| Formula | Functional | Remark | Work of separation [J/m²] |
|---|---|---|---|
| Mo(110) on Sc2O3(110) (bixbyite structure) | ML-r2SCAN+rVV10 | this method failed a lab check | 1.63 |
| V(110) on MoB(112) (α-MoB structure) | ML-r2SCAN+rVV10 | this method failed a lab check | 5.30 |
| Zn(0001)/NaF(001) interface | ML-r2SCAN+rVV10 | this method failed a lab check | 0.31 |
| Ag(001) on LaPO4(010) (monazite structure) | ML-r2SCAN+rVV10 | this method failed a lab check | 0.51 |
| Ba(110)/NiSi<sub>2</sub>(110) interface | ML-r2SCAN+rVV10 | this method failed a lab check | 2.01 |
| Os(0001)/BaWO<sub>4</sub>(101) interface | ML-r2SCAN+rVV10 | this method failed a lab check | 0.58 |
| AgMg(110)/ZnTiO<sub>3</sub>(10−14) interface | ML-r2SCAN+rVV10 | this method failed a lab check | 1.36 |
| Nb(110)/PtSi(011) interface | ML-r2SCAN+rVV10 | this method failed a lab check | 3.72 |
| Al(001)/CaWO<sub>4</sub>(112) interface | ML-r2SCAN+rVV10 | this method failed a lab check | 0.63 |
| Sb(0001) on Sn-ended Zr2SnC(0001) (211 MAX structure) | ML-r2SCAN+rVV10 | this method failed a lab check | 0.79 |
| RuAl(110)/YTaO<sub>4</sub>(010) interface | ML-r2SCAN+rVV10 | this method failed a lab check | 0.88 |
| Pt(111) on NbC(110) (rock salt structure) | ML-r2SCAN+rVV10 | this method failed a lab check | 4.55 |